crystal  symmetry  case  functional  DFT-RPBE adsorption energy E$_{ads}$ of O [eV]
Nb3Si  P42/n  (110) surface  ML-RPBE  -1.9